# Values estimated by a neural network for known or invented materials (not calculations)

Sc2Ni7GeO4 (Cm) | ML-r2SCAN | longitudinal elastic wave velocity (v_l): 5.70 km/s
Ca2Fe2O2Se3 (C2/m), Ca antisite on the Fe site, in the growth limit that most favours this defect | ML-r2SCAN with HSE06 band edges (remark: further charges may be stable) | E_f(q = 0, E_F = E_VBM): 1.98 eV
YBi2O4I (P4/mmm) | ML-r2SCAN and HSE06 | strongest infrared line wavenumber: 277 cm-1
MgZrP2 (P1) | ML-r2SCAN | N(E_F) with SOC: 0.106 per eV per atom
BaBON (10-2) surface (P2_1/c), from the bulk band edges | ML-HSE06 | CBM depth below vacuum: 0.00 eV
BaRa3Tb2Ge8B6O32 (C2/m) | ML-r2SCAN | strongest infrared line wavenumber: 989 cm-1
Li4Zn3Ge (Immm) | ML-r2SCAN | SOC-corrected cohesive energy: 2.10 eV per atom
YMoO4 (I4_1/amd) | ML-r2SCAN+U shifted to the HSE06 gap | lowest photon energy with direct absorption coefficient α_dir ≥ 10 μm⁻¹: 3.82 eV